- BaFeO2F (P4/m), (130) slab, from the bulk band edges: ML-r²SCAN+U E_vac − E_VBM 5.15 eV
- CsLa2SbTe2 (P-3m1), (0001) surface: ML-r²SCAN+rVV10 E_vac − E_VBM 1.51 eV